Estimated by a model fitted to DFT

Task: estimate the ML-r2SCAN+rVV10 result for face-centered cubic palladium(110) deposited on cubic copper tantalum sulfide (110) (remark: this method failed a lab check: work of separation).
Answer: work of separation 2.07 J/m²

Task: estimate the ML-r2SCAN+rVV10 result for hexagonal tungsten carbide (11-20) deposited on trigonal selenium(10-10) (remark: this method failed a lab check: work of separation).
Answer: work of separation 2.81 J/m²

Task: estimate the ML-r2SCAN+rVV10 result for a film of aluminum(111) on Ti-terminated titanium silicon carbide (0001) (remark: this method has passed no lab check, and failed one on pairs that react).
Answer: work of separation 3.69 J/m²

Task: estimate the ML-r2SCAN+rVV10 result for orthorhombic iridium monosilicide (011) deposited on tetragonal silver indium selenide (101) (remark: this method failed a lab check: work of separation).
Answer: work of separation 1.37 J/m²

Task: estimate the ML-r2SCAN+rVV10 result for monoclinic Ni3Sn4(100) deposited on tetragonal zinc cyanamide (110) (remark: this method failed a lab check: work of separation).
Answer: work of separation 1.1 J/m²

Q: What does ML-r2SCAN+rVV10 give for P4/nmm HfSiS(001) on P63mc GaN(10-10) (remark: this method failed a lab check: work of separation)?
A: The work of separation is 0.5 J/m².

Task: estimate the ML-r2SCAN+rVV10 result for rhombohedral calcium hexafluoroplatinate (01-12) deposited on chalcopyrite silver gallium telluride (101).
Answer: work of separation 0.4 J/m²

Task: estimate the ML-r2SCAN+rVV10 result for rhombohedral trinickel diselenide (10-11) deposited on tetragonal dimolybdenum boride (211).
Answer: work of separation 2.64 J/m²

Q: What does ML-r2SCAN+rVV10 give for Pm-3m ThTe(111) on Fm-3m Na2S(111) (remark: this method failed a lab check: work of separation)?
A: The work of separation is 0.56 J/m².

Task: estimate the ML-r2SCAN+rVV10 result for B2 TmTl(111) deposited on orthorhombic barium carbonate (100) (remark: this method failed a lab check: work of separation).
Answer: work of separation 1.33 J/m²

Q: What does ML-r2SCAN+rVV10 give for Sb(0001) on Na2O(110) (antifluorite structure) (remark: this method failed a lab check: a work of adhesion's change between two substrates)?
A: The work of separation is 0.47 J/m².

Q: What does ML-r2SCAN+rVV10 give for rhombohedral PdCoO2(0001) deposited on β-ThCl4(100) (remark: this method failed a lab check: work of separation)?
A: The work of separation is 0.71 J/m².